orthorhombic B6 Fe8 Ru4 W3 (space group Pmc2$_1$) by ML-r2SCAN -> enthalpy of formation -0.2 eV per atom
monoclinic Se1 Te1 W1 (space group Cm) by ML-r²SCAN+rVV10 -> enthalpy of formation -0.3 eV per atom
NiZn on β-Ga2O3(-201) by ML-r2SCAN -> specific interfacial energy 1.1 J m⁻²
trigonal La1 Pt2 Si2 Y1 (space group P$\bar{3}$m1), (20$\bar{2}$1) slab by ML-r2SCAN -> r²SCAN adsorption energy of O -2.3 eV
monolayer SnO on HfTe2 by ML-r²SCAN+rVV10 -> unrelaxed interfacial cleavage energy 0.2 J m⁻²
melt-quenched amorphous Hf0.84Al0.16OxNy (N/(N+O) = 0.5) by ML-r²SCAN+rVV10 (remark: a learned potential made the glass) -> formation energy E$_f$ -2.6 eV per atom
glassy Hf$_{32.7}$Mg$_{8.2}$O$_{30.1}$N$_{29}$ by ML-r²SCAN with HSE06's shift (remark: a learned potential made the glass; this method failed a lab check) -> estimated Tauc band gap 3.3 eV
ZrTl2Sn3Se6S4 (space group C2/c) by ML-HSE06 -> estimated bandgap 1.2 eV